Approximate values: calculated results with some random noise added.

Density functional theory with approximate r²SCAN+rVV10 with HSE06 band edges puts the valence band discontinuity ΔEv (positive if higher in WTe₂) for the PtSTe/WTe₂ vdW heterojunction (remark: this method failed a lab check: barrier for holes) at about 0.19 eV.
Density functional theory with approximate r²SCAN+rVV10 with HSE06 band edges puts the valence band discontinuity ΔEv (positive if higher in WSi₂N₄) for the PtO₂/WSi₂N₄ vdW heterojunction (remark: this method failed a lab check: barrier for holes) at about 2.32 eV.
Note that the approximate r²SCAN+rVV10 with HSE06 band edges valence band discontinuity ΔEv (positive if higher in MoSe₂) for MoTe2 on MoSe2 (remark: this method failed a lab check: barrier for holes) is -0.5 eV.
The approximate r²SCAN+rVV10 with HSE06 band edges result for the valence band discontinuity ΔEv (positive if higher in phosphorene) of the InOBr/phosphorene vdW heterojunction (remark: this method failed a lab check: barrier for holes) is about 2.14 eV.
Turning to PtTeSe on HfSeS (remark: this method failed a lab check: barrier for holes), the approximate r²SCAN+rVV10 with HSE06 band edges valence band discontinuity ΔEv (positive if higher in HfSeS) amounts to -0.54 eV.
The approximate r²SCAN+rVV10 with HSE06 band edges valence band discontinuity ΔEv (positive if higher in CdI₂) for LaOBr on CdI2 (remark: this method failed a lab check: barrier for holes) is 1.2 eV.
Checked the approximate r²SCAN+rVV10 with HSE06 band edges valence band discontinuity ΔEv (positive if higher in HfSe₂) for PbFI on HfSe2 (remark: this method failed a lab check: barrier for holes) and got 1.1 eV.
What does approximate r²SCAN+rVV10 with HSE06 band edges give for the valence band discontinuity ΔEv (positive if higher in antimonene) of the Cu₂WS₄/antimonene vdW heterojunction (remark: this method failed a lab check: barrier for holes)? about 1.08 eV.
The approximate r²SCAN+rVV10 with HSE06 band edges prediction for the valence band discontinuity ΔEv (positive if higher in MoSTe) of the W₀.₂₅Mo₀.₇₅Se₂/MoSTe vdW heterojunction (remark: this method failed a lab check: barrier for holes) is about 0.45 eV.
As for the BN/Sb₂Te₂Se vdW heterojunction (remark: this method failed a lab check: barrier for holes), the valence band discontinuity ΔEv (positive if higher in Sb₂Te₂Se) with approximate r²SCAN+rVV10 with HSE06 band edges comes out at 1.2 eV.
For the valence band discontinuity ΔEv (positive if higher in PtTeS) for SnS on PtTeS (remark: unreliable, as it has next to no gap; this method failed a lab check: barrier for holes), the approximate r²SCAN+rVV10 with HSE06 band edges value is about -0.83 eV.
The approximate r²SCAN+rVV10 with HSE06 band edges number for the valence band discontinuity ΔEv (positive if higher in Sb₂Te₂Se) of GaSe on Sb2Te2Se (remark: this method failed a lab check: barrier for holes) is 1.40 eV.
